Estimated by a model fitted to DFT

Q: What does estimated HSE06 give for C substituting for La next to Y on the La site in hexagonal La2O3?
A: The pair binding energy (C_La(-3) + Y_La(0) → C_La–Y_La(-3)) is 0.33 eV.